Properties predicted by machine learning for real and hypothetical materials (not calculations).

1. K2Ge3Cl8(001) slab (space group No. 12): ML-RPBE RPBE-calculated nitrogen adsorption energy ΔE_N* 2.4 eV
2. Mg5Cu6Al(101) slab (space group No. 71): ML-r2SCAN work function Φ 3.8 eV
3. Ag2MgSnTe4 (space group No. 121), point defect Ag_Mg, growth conditions giving the lowest defect formation energy: ML-r2SCAN+rVV10 with HSE06 band edges (remark: further charges may be stable) defect formation energy at mid-gap 0.1 eV
4. ordered Rb1.5Na0.5AgH3 (space group No. 164): ML-r2SCAN effective mass of a hole (m*h) 1.5 m0
5. Ni3VO5 (space group No. 10): ML-r2SCAN+U electron band mass 6 m0
6. Al2O3 (01−12) (corundum type)–Sr (001) interface: ML-r2SCAN+rVV10 with HSE06 band edges electron Schottky barrier 2.8 eV
7. SrS6 (space group No. 61), point defect V_S (q = 0), S-rich regime: ML-r2SCAN+rVV10 formation energy E_f 0.1 eV
8. SrTi(TaO4)2 (space group No. 12): ML-r2SCAN formation energy per atom -3.2 eV/atom
9. a-Si0.39Mg0.36Zr0.25O1.64: ML-r2SCAN+rVV10 (remark: a learned potential made the glass) tensile modulus 104 GPa
10. Ba2Fe2GeO7 (space group No. 4): ML-r2SCAN estimated electronic band gap 2.4 eV
11. P63/mmc WSe2(0001) on P-3m1 SiTe2(0001): ML-r2SCAN+rVV10 (remark: this method failed a lab check) work of separation per unit area 0.3 J m-2
12. Pb6Sb2O13(010) slab (space group No. 44): ML-r2SCAN valence band maximum below the vacuum level 5.6 eV
13. Sr3InRhO6 (space group No. 167), point defect S_O, growth conditions giving the lowest defect formation energy: ML-r2SCAN with HSE06 band edges (remark: further charges may be stable) defect formation energy at mid-gap 2.5 eV
14. GeSe2 (space group No. 122), point defect F_Se: ML-r2SCAN+rVV10 with HSE06 band edges (remark: further charges may be stable) (+1/0) level relative to the valence band maximum 1.0 eV
15. amorphous Zn33Sr33Zr27Hf7 oxide: ML-r2SCAN+rVV10 (remark: a learned potential made the glass) dens. 5.4 g/cm³
16. amorphous Y2O3 on Ge7Sn: ML-r2SCAN with hybrid band edges (remark: a learned potential made the glass; this method failed a lab check) conduction band discontinuity ΔEc (positive if higher in Y2O3) 2.8 eV
17. ThPdGa5 (space group No. 123): ML-r2SCAN formation energy per atom -0.5 eV/atom
18. V2Ir2Si9 (space group Imm2): ML-HSE06 estimated electronic band gap 0.1 eV
19. mercury in iridium at 600 K: ML-r2SCAN grain boundary segregation free energy -1.0 eV
20. Cs2CoI4 (space group No. 62): ML-r2SCAN+U+rVV10 and HSE06 low-frequency dielectric constant 6.3
21. Sr15Zn18Si2Ge7 (space group No. 5): ML-r2SCAN incompressibility 43 GPa
22. crystalline Pt3Mo/Al2O3 interface: ML-r2SCAN (remark: a learned potential made the glass) unrelaxed interfacial separation energy per unit area 1.9 J m-2
23. MnIr2Al3 (space group No. 123): ML-r2SCAN free-carrier plasma frequency 3.8 eV
24. Zn2TiON2 (space group P21): ML-r2SCAN optical permittivity ε_opt 6.0